Rough figures, taken from calculations and perturbed at random

Calculations on a nearest-neighbor pair of a carbon interstitial and an aluminum atom occupying a silicon site in 4H-SiC with approximate HSE06 yield a transition level above valence band (-1/-2) of 3.5 eV.

Calculations on the first-neighbour pair formed by Ca substituting for Hf and the Si_Hf substitutional defect in baddeleyite-type HfO2 with approximate HSE06 (remark: the host may rearrange around Ca_Hf–Si_Hf(0)) yield a E(0/-2) − E_VBM of 1.5 eV.

With approximate HSE06, we obtain for the nearest-neighbour configuration of Mg substituting for Al and N occupying one O site in α-Al2O3 [R-3c] (remark: Mg_Al–N_O(-2) is lower with its parts further apart) a binding energy (positive if they attract) (Fermi level at mid-gap) of -1.06 eV.